# Predictions of a model fitted to DFT for possibly hypothetical materials (not calculations)

[ML-r2SCAN+rVV10] Se53In27Ge20 glass (remark: a learned potential made the glass): density ρ = 5.34 g/cm³
[ML-r2SCAN+rVV10] amorphous Ge43As9Nb38Se10 (remark: a learned potential made the glass): density ρ = 6.79 g/cm³
[ML-DFT-r2SCAN] amorphous W54B42La4 (remark: a learned potential made the glass): density ρ = 14.43 g/cm³
[ML-r2SCAN+rVV10] TiO2-SiO2 glass (43 mol% SiO2, balance TiO2) (remark: a learned potential made the glass): density ρ = 3.01 g/cm³
[ML-r2SCAN+rVV10] amorphous As42In30Se28 (remark: a learned potential made the glass): density ρ = 5.56 g/cm³
[ML-r2SCAN+rVV10] Al2O3-Ta2O5-TiO2 glass (molar ratio 40.2:30.8:29.1) (remark: a learned potential made the glass): density ρ = 5.44 g/cm³
[ML-DFT-r2SCAN] glassy Al46Ni45Sn9 (remark: a learned potential made the glass): density ρ = 5.94 g/cm³
[ML-r2SCAN+rVV10] Ge56Te30S14 glass (remark: a learned potential made the glass): density ρ = 5.06 g/cm³
[ML-r2SCAN+rVV10] Se81Ge14Te5 glass (remark: a learned potential made the glass): density ρ = 4.29 g/cm³
[ML-r2SCAN+rVV10] SnO2-ZnO-In2O3-WO3 glass (molar ratio 51.1:23.9:8.7:16.3) (remark: a learned potential made the glass): density ρ = 6.59 g/cm³
[ML-r2SCAN+rVV10] In2O3-SnO2-ZnO-Ga2O3 glass (molar ratio 48.8:29.5:15.5:6.2) (remark: a learned potential made the glass): density ρ = 6.64 g/cm³
[ML-r2SCAN+rVV10] B2O3-SiO2-P2O5-WO3 glass (molar ratio 21.1:42.2:15:21.8) (remark: a learned potential made the glass): density ρ = 2.99 g/cm³
[ML-r2SCAN+rVV10] La2O3-ZrO2 glass (molar ratio 77:23) (remark: a learned potential made the glass): density ρ = 6.14 g/cm³
[ML-r2SCAN+rVV10] Te40S33In22Ge5 glass (remark: a learned potential made the glass): density ρ = 5.01 g/cm³
[ML-r2SCAN+rVV10] In2O3-SnO2-WO3 glass (molar ratio 34.2:38.9:26.8) (remark: a learned potential made the glass): density ρ = 6.83 g/cm³
[ML-r2SCAN+rVV10] amorphous As12Se43Te45 (remark: a learned potential made the glass): density ρ = 5.09 g/cm³